# Approximate values from a learned model for known or invented materials (not simulated directly)

With ML-r2SCAN meta-GGA, we obtain for CrGe2N2Ti3 (space group #156) a shear modulus of 98 GPa.